At the ML-r2SCAN with hybrid band edges level, a-B$_{0.7}$Dy$_{0.3}$O$_{1.5}$/SiGe (remark: a learned potential made the glass; this method failed a lab check; 4f levels left out) shows a conduction-band offset (B$_{0.7}$Dy$_{0.3}$O$_{1.5}$ minus SiGe) of 3.14 eV.

At the ML-r2SCAN with hybrid band edges level, amorphous Ta0.6Mg0.4O1.9 on GaAs (remark: a learned potential made the glass; this method failed a lab check) shows a conduction-band offset (Ta$_{0.6}$Mg$_{0.4}$O$_{1.9}$ minus GaAs) of 1.67 eV.

At the ML-r2SCAN with hybrid band edges level, amorphous Y0.7Hf0.3O1.65 on GaN (remark: a learned potential made the glass; this method failed a lab check) shows a conduction-band offset (Y$_{0.7}$Hf$_{0.3}$O$_{1.65}$ minus GaN) of 1.56 eV.

At the ML-r2SCAN with hybrid band edges level, a-Nb$_{0.8}$Be$_{0.2}$O$_{1.6}$N$_{0.4}$/GaN (remark: a learned potential made the glass; this method failed a lab check) shows a conduction-band offset (Nb$_{0.8}$Be$_{0.2}$O$_{1.6}$N$_{0.4}$ minus GaN) of 0.41 eV.

At the ML-r2SCAN with hybrid band edges level, a-Hf$_{0.5}$Mg$_{0.5}$O$_{1.09}$N$_{0.27}$/GaN (remark: a learned potential made the glass; this method failed a lab check) shows a conduction-band offset (Hf$_{0.5}$Mg$_{0.5}$O$_{1.09}$N$_{0.27}$ minus GaN) of 1.30 eV.

According to ML-r2SCAN with hybrid band edges, a-Hf$_{0.9}$Lu$_{0.1}$O$_{1.95}$/GaN (remark: a learned potential made the glass; this method failed a lab check) has a conduction-band offset (Hf$_{0.9}$Lu$_{0.1}$O$_{1.95}$ minus GaN) of 1.86 eV.

At the ML-r2SCAN with hybrid band edges level, amorphous Si0.6Nd0.4O1.6N0.4 on Si (remark: a learned potential made the glass; this method failed a lab check; 4f levels left out) shows a conduction-band offset (Si$_{0.6}$Nd$_{0.4}$O$_{1.6}$N$_{0.4}$ minus Si) of 2.06 eV.

At the ML-r2SCAN with hybrid band edges level, a-Dy$_{0.8}$Hf$_{0.2}$O$_{1.6}$/GaN (remark: a learned potential made the glass; this method failed a lab check; 4f levels left out) shows a conduction-band offset (Dy$_{0.8}$Hf$_{0.2}$O$_{1.6}$ minus GaN) of 1.44 eV.

According to ML-r2SCAN with hybrid band edges, a-Si$_{0.7}$Ge$_{0.3}$O$_2$/4H-SiC (remark: a learned potential made the glass; this method failed a lab check) has a conduction-band offset (Si$_{0.7}$Ge$_{0.3}$O$_2$ minus 4H-SiC) of 1.92 eV.

At the ML-r2SCAN with hybrid band edges level, amorphous Ti0.8Hf0.2O2 on InGaAs2 (remark: a learned potential made the glass; this method failed a lab check) shows a conduction-band offset (Ti$_{0.8}$Hf$_{0.2}$O$_2$ minus InGaAs$_2$) of 1.57 eV.

According to ML-r2SCAN with hybrid band edges, a-Al$_{0.8}$Y$_{0.2}$O$_{0.6}$N$_{0.6}$/single-layer WSe$_2$ (remark: a learned potential made the glass; this method failed a lab check) has a conduction-band offset (Al$_{0.8}$Y$_{0.2}$O$_{0.6}$N$_{0.6}$ minus WSe$_2$) of 1.48 eV.

According to ML-r2SCAN with hybrid band edges, a-Sc$_{0.6}$Al$_{0.4}$O$_{1.5}$/4H-SiC (remark: a learned potential made the glass; this method failed a lab check) has a conduction-band offset (Sc$_{0.6}$Al$_{0.4}$O$_{1.5}$ minus 4H-SiC) of 0.96 eV.

At the ML-r2SCAN with hybrid band edges level, amorphous P0.6Zn0.4O1.3 on GaN (remark: a learned potential made the glass; this method failed a lab check) shows a conduction-band offset (P$_{0.6}$Zn$_{0.4}$O$_{1.3}$ minus GaN) of 3.24 eV.

At the ML-r2SCAN with hybrid band edges level, a-Er$_{0.7}$Al$_{0.3}$O$_{1.5}$/single-layer WS$_2$ (remark: a learned potential made the glass; this method failed a lab check; 4f levels left out) shows a conduction-band offset (Er$_{0.7}$Al$_{0.3}$O$_{1.5}$ minus WS$_2$) of 2.90 eV.

According to ML-r2SCAN with hybrid band edges, a-Y$_{0.7}$Zr$_{0.3}$O$_{1.65}$/4H-SiC (remark: a learned potential made the glass; this method failed a lab check) has a conduction-band offset (Y$_{0.7}$Zr$_{0.3}$O$_{1.65}$ minus 4H-SiC) of 0.16 eV.

At the ML-r2SCAN with hybrid band edges level, a-Al$_{0.6}$Si$_{0.4}$O$_{1.03}$N$_{0.44}$/SiGe (remark: a learned potential made the glass; this method failed a lab check) shows a conduction-band offset (Al$_{0.6}$Si$_{0.4}$O$_{1.03}$N$_{0.44}$ minus SiGe) of 2.26 eV.

At the ML-r2SCAN with hybrid band edges level, a-Sn$_{0.8}$Lu$_{0.2}$O$_{1.9}$/Ge$_7$Sn (remark: a learned potential made the glass; this method failed a lab check) shows a conduction-band offset (Sn$_{0.8}$Lu$_{0.2}$O$_{1.9}$ minus Ge$_7$Sn) of 0.19 eV.

According to ML-r2SCAN with hybrid band edges, amorphous La0.6Ca0.4O1.11N0.12 on GaN (remark: a learned potential made the glass; this method failed a lab check) has a conduction-band offset (La$_{0.6}$Ca$_{0.4}$O$_{1.11}$N$_{0.12}$ minus GaN) of 0.91 eV.

According to ML-r2SCAN with hybrid band edges, a-Si$_{0.9}$La$_{0.1}$O$_{1.95}$/4H-SiC (remark: a learned potential made the glass; this method failed a lab check) has a conduction-band offset (Si$_{0.9}$La$_{0.1}$O$_{1.95}$ minus 4H-SiC) of 2.86 eV.

At the ML-r2SCAN with hybrid band edges level, a-GaLuO$_3$/Si (remark: a learned potential made the glass; this method failed a lab check) shows a conduction-band offset (GaLuO$_3$ minus Si) of 0.65 eV.

At the ML-r2SCAN with hybrid band edges level, a-BeCaO$_2$/single-layer MoS$_2$ (remark: a learned potential made the glass; this method failed a lab check) shows a conduction-band offset (BeCaO$_2$ minus MoS$_2$) of 3.69 eV.

According to ML-r2SCAN with hybrid band edges, a-Al$_{0.8}$Sm$_{0.2}$O$_{1.5}$/4H-SiC (remark: a learned potential made the glass; this method failed a lab check; 4f levels left out) has a conduction-band offset (Al$_{0.8}$Sm$_{0.2}$O$_{1.5}$ minus 4H-SiC) of 0.93 eV.

According to ML-r2SCAN with hybrid band edges, a-Si$_{0.7}$Lu$_{0.3}$O$_{0.74}$N$_{0.74}$/single-layer MoS$_2$ (remark: a learned potential made the glass; this method failed a lab check) has a conduction-band offset (Si$_{0.7}$Lu$_{0.3}$O$_{0.74}$N$_{0.74}$ minus MoS$_2$) of 2.33 eV.

At the ML-r2SCAN with hybrid band edges level, a-Zr$_{0.9}$P$_{0.1}$O$_{2.05}$/single-layer MoS$_2$ (remark: a learned potential made the glass; this method failed a lab check) shows a conduction-band offset (Zr$_{0.9}$P$_{0.1}$O$_{2.05}$ minus MoS$_2$) of 1.89 eV.

At the ML-r2SCAN with hybrid band edges level, a-Zr$_{0.7}$Al$_{0.3}$O$_{1.85}$/4H-SiC (remark: a learned potential made the glass; this method failed a lab check) shows a conduction-band offset (Zr$_{0.7}$Al$_{0.3}$O$_{1.85}$ minus 4H-SiC) of 0.60 eV.

At the ML-r2SCAN with hybrid band edges level, a-Si$_2$In$_2$O$_7$/single-layer WS$_2$ (remark: a learned potential made the glass; this method failed a lab check) shows a conduction-band offset (Si$_2$In$_2$O$_7$ minus WS$_2$) of -0.11 eV.

At the ML-r2SCAN with hybrid band edges level, a-Zr$_{0.6}$Mg$_{0.4}$O$_{1.6}$/GaAs (remark: a learned potential made the glass; this method failed a lab check) shows a conduction-band offset (Zr$_{0.6}$Mg$_{0.4}$O$_{1.6}$ minus GaAs) of 1.84 eV.

At the ML-r2SCAN with hybrid band edges level, a-In$_{0.9}$V$_{0.1}$O$_{1.6}$/GaN (remark: a learned potential made the glass; this method failed a lab check) shows a conduction-band offset (In$_{0.9}$V$_{0.1}$O$_{1.6}$ minus GaN) of -1.31 eV.

According to ML-r2SCAN with hybrid band edges, a-As$_{0.5}$Sc$_{0.5}$O$_{1.22}$N$_{0.52}$/4H-SiC (remark: a learned potential made the glass; this method failed a lab check) has a conduction-band offset (As$_{0.5}$Sc$_{0.5}$O$_{1.22}$N$_{0.52}$ minus 4H-SiC) of 0.45 eV.

According to ML-r2SCAN with hybrid band edges, a-Nb$_{0.8}$Y$_{0.2}$O$_{2.3}$/GaN (remark: a learned potential made the glass; this method failed a lab check) has a conduction-band offset (Nb$_{0.8}$Y$_{0.2}$O$_{2.3}$ minus GaN) of 0.94 eV.

According to ML-r2SCAN with hybrid band edges, a-B$_2$O$_3$/GaP (remark: a learned potential made the glass; this method failed a lab check) has a conduction-band offset (B$_2$O$_3$ minus GaP) of 3.85 eV.

At the ML-r2SCAN with hybrid band edges level, a-Be$_{0.9}$La$_{0.1}$O$_{1.05}$/GaN (remark: a learned potential made the glass; this method failed a lab check) shows a conduction-band offset (Be$_{0.9}$La$_{0.1}$O$_{1.05}$ minus GaN) of 2.71 eV.